Machine-learning estimates, not calculations

| compound | functional | work of separation [J/m²] |
|---|---|---|
| P42/ncm AuI(001) on a Fm-3m Tl2PtCl6(100) substrate | ML-predicted r²SCAN+rVV10 | 0.17 |
| Fd-3m ZrMo2(100) on a P63/mmc Mg(10-10) substrate | ML-predicted r²SCAN+rVV10 | 2.84 |